These calculated values have been blurred a little, so none is exact

With approximate HSE06, we obtain for a single Ca atom replacing Hf with Zr at a site normally held by Hf as its nearest neighbour in monoclinic HfO2 (remark: the host may rearrange around Ca_Hf–Zr_Hf(0); the host may rearrange around Ca_Hf(0)) a pair binding energy at total charge 0 of 0.11 eV.